Estimates for ideal, clean interfaces

With ML-predicted r2SCAN+rVV10, we obtain for tetragonal Ba2Nb5O9(001) on top of cubic ScPd3(100) a W_sep of 2 J m⁻². Calculations on cubic NbRuSb(110) on top of tin selenide (100) (Pnma) with ML-predicted r2SCAN+rVV10 yield a W_sep of 1.27 J m⁻². Calculations on cubic MgPd(110) on top of triclinic HZO(001) [baddeleyite (001)] with ML-predicted r2SCAN+rVV10 (remark: this method failed a lab check: work of separation) yield a W_sep of 1.37 J m⁻². Calculations on tetragonal copper dialuminide (101) on top of cubic rhodium silicide (100) with ML-predicted r2SCAN+rVV10 yield a W_sep of 2.77 J m⁻². Calculations on tetragonal chromium dioxide (100) on top of cubic strontium chloride (111) with ML-predicted r2SCAN+rVV10 (remark: this method failed a lab check: work of separation) yield a W_sep of 0.66 J m⁻². Calculations on hexagonal beryllium(0001) on top of hexagonal Zr5Al3C(0001) with ML-predicted r2SCAN+rVV10 yield a W_sep of 3.2 J m⁻². With ML-predicted r2SCAN+rVV10, we obtain for orthorhombic trinickel boride (010) on top of rhombohedral sodium nitrate (0001) (remark: this method failed a lab check: work of separation) a W_sep of 0.87 J m⁻². Calculations on CaCu5-type ThIr5(0001) on top of 1T-PdTe2(0001) with ML-predicted r2SCAN+rVV10 yield a W_sep of 2.77 J m⁻². Calculations on monoclinic Ni5Ge3(100) on top of tetragonal Nb4N5(100) with ML-predicted r2SCAN+rVV10 yield a W_sep of 2.73 J m⁻². Calculations on orthorhombic zirconium monosilicide (001) on top of tetragonal dicobalt boride (110) with ML-predicted r2SCAN+rVV10 yield a W_sep of 4.12 J m⁻². With ML-predicted r2SCAN+rVV10, we obtain for cubic thorium mononitride (100) on top of trigonal Ti3O(0001) a W_sep of 2.74 J m⁻². Calculations on the CuZn(110)–V-terminated trivanadium silicide (001) interface with ML-predicted r2SCAN+rVV10 (remark: this method has passed no lab check, and failed one on pairs that react) yield a W_sep of 3.28 J m⁻².